crystal; space group; case; theory; remark; result
Al2CuNb; Fm-3m; -; ML-r2SCAN+rVV10; -; ΔEf -0.27 eV atom⁻¹
Te10Ir3Pt3SeS; P31m; -; ML-r2SCAN+rVV10; -; bulk elastic modulus 58 GPa
Sc3Si/a-HfO2 stack; -; -; ML-r2SCAN meta-GGA; "a learned potential made the glass; this method failed a lab check"; effective work function (EWF) 3.33 eV
Si0.75Ge0.25/Si0.5Ge0.5 on Si(110); -; -; ML-HSE06 + spin-orbit coupling; this method failed a lab check; valence-band edge of Si0.75Ge0.25 above that of Si0.5Ge0.5 -0.26 eV
Ca2O3Se3Si2; Fmm2; -; ML-r2SCAN+rVV10; -; G-modulus 23.3 GPa
film of TmMg(100) [Pm-3m] on CaF2(111) [Fm-3m], coincidence cell 2; -; -; ML-r2SCAN+rVV10 with HSE06 band edges; "this method failed a lab check; 4f levels left out"; n-SBH 1.51 eV
BO3Rb3(101) surface; P21/c; -; ML-r2SCAN meta-GGA; -; VBM depth below vacuum 2.43 eV
Pb(001) on YVO4(100) (zircon structure); -; -; ML-r2SCAN+rVV10 with HSE06 band edges; -; n-SBH 0.27 eV
SrWO4(001) [I41/a] on top of BaSb2O6(10-12) [P-31m]; -; -; ML-r2SCAN+rVV10; this method failed a lab check; work of separation W_sep 0.99 J/m2
PbBrF(001) [P4/nmm] on top of Cu2GeSe3(010) [Cc]; -; -; ML-r2SCAN+rVV10; this method failed a lab check; work of separation W_sep 0.23 J/m2
C12H15N3S; P-1; -; ML-r2SCAN+rVV10; -; effective mass of electrons 5.2 m₀
In3GaAs4; P-43m; interstitial Zn; an ML model of the study of a defect (r2SCAN+rVV10, against HSE06's band edges); further charges may be stable; defect formation energy at mid-gap under the most favorable growth conditions 1.03 eV
F6SnZr; P32; -; ML-r2SCAN meta-GGA; without LO-TO splitting; maximum zone-center phonon frequency (no LO-TO splitting) 583 cm⁻¹
BaCuScSeTe2; Cmcm; zinc atom occupying a copper lattice site (Zn_Cu); ML-r2SCAN+rVV10 with HSE06 band edges; further charges may be stable; E(1+/0) - E_VBM 0.98 eV
Ga10Co2Mo2PtAu2; Immm; (001) surface; ML-r2SCAN meta-GGA; -; vacuum work function 4.68 eV
Mg2Mn3Se8Sr3; C2221; -; ML-HSE06 hybrid DFT; -; estimated band gap 2.84 eV